Rough figures, taken from calculations and perturbed at random

The first-neighbour pair formed by substitutional Sn on the Hf site and Nb on the Hf sublattice in monoclinic HfO2 was studied in approximate HSE06, where its equilibrium binding energy at the conduction band's bottom equals -0.18 eV. Within approximate HSE06, iron replacing a gallium atom beside beryllium at a gallium site in wurtzite GaN (P63mc) is found to have a binding energy when E_F lies at the conduction band's bottom of -0.08 eV. Within approximate HSE06, a Ti atom occupying a Si site paired with a N atom at an interstitial site in 4H-SiC (remark: Ti_Si–N_i can rearrange into a lower defect; N_i can rearrange into a lower defect) is found to have a Fermi-level-dependent binding energy at mid-gap of 1.17 eV.